Estimates for ideal, clean interfaces

Formula	Theory	Remark	W_sep [J/m2]
Im-3m W(110) on Pn-3m Ag2O(110)	ML-estimated r2SCAN+rVV10	this method failed a lab check: work of separation	3.8
SrPd5(0001) grown on Ti2AlC(0001)	ML-estimated r2SCAN+rVV10	-	5.51